According to ML-HSE06 with spin–orbit coupling, GaAs0.3125P0.6875/In0.375Al0.625P on AlP(110) (remark: this method failed a lab check) has a barrier height for holes going from GaAs$_{0.3125}$P$_{0.6875}$ to In$_{0.375}$Al$_{0.625}$P of 0.4 eV.

At the ML-r2SCAN with HSE06 band edges level, Te on F's site in RhF3 in R-3c (remark: further charges may be stable) shows an ε(+1/0) − E$_{v}$ of 1.2 eV.

At the ML-r²SCAN level, a Sr$_{4}$Au$_{2}$O(102) slab in #129 shows a surface energy γ of 0.5 J/m².

According to ML-r2SCAN+U, a Sr$_{2}$Cu(PO$_{4}$)$_{2}$(11$\bar{1}$) slab in #12 (from the bulk band edges) has an ionization potential of 5.5 eV.

According to ML-r2SCAN+rVV10, F-43m GaP(111)B on Fm-3m ScAs(100) (remark: this method failed a lab check) has a W$_{sep}$ of 1.2 J/m².

According to ML-r²SCAN, amorphous Si$_{22.3}$Mg$_{8.5}$Ta$_{4.6}$O$_{64.6}$ (remark: a learned potential made the glass) has an energy of formation of -2.9 eV per atom.

At the ML-r2SCAN+U level, MnFeTi$_{2}$O$_{5}$N in #157 shows a modulus of elasticity in shear of 68 GPa.

According to ML-r2SCAN with hybrid band edges, the Zr$_{0.9}$La$_{0.1}$O$_{1.42}$N$_{0.35}$/InGaAs$_{2}$ interface (remark: a learned potential made the glass; this method failed a lab check) has a barrier height for electrons going from InGaAs$_{2}$ to Zr$_{0.9}$La$_{0.1}$O$_{1.42}$N$_{0.35}$ of 2.0 eV.

At the ML-r2SCAN with hybrid band edges level, the Al$_{0.8}$Sr$_{0.2}$O$_{1.02}$N$_{0.25}$/Si interface (remark: a learned potential made the glass; this method failed a lab check) shows a barrier height for electrons going from Si to Al$_{0.8}$Sr$_{0.2}$O$_{1.02}$N$_{0.25}$ of 1.4 eV.

At the ML-HSE06 level, LiBaSbS$_{3}$ in #2 shows an estimated electronic band gap of 2.7 eV.

According to ML-r²SCAN, amorphous Si64Y23Ta13 oxynitride with 30% N (remark: a learned potential made the glass) has an energy of formation of -2.5 eV per atom.

At the ML-r²SCAN level, YLu$_{6}$Hf$_{3}$NbN$_{11}$ in #62 shows a room-temperature resistivity of 40 μΩ cm.